WSi₂(110) contact to single-layer α-In₂Se₃ (tetrahedral In down) / ML-r2SCAN+rVV10 / unrelaxed work of adhesion: 1.7 J/m²
Ru(10-10) contact to single-layer α-In₂Se₃ (octahedral In down) / ML-r2SCAN+rVV10 / unrelaxed work of adhesion: 4.0 J/m²